Estimated by a model fitted to DFT

* 3C-SiC (F-43m, #216), migration of the In interstitial, triply positive: ML-predicted DFT-HSE06 migration barrier 3.35 eV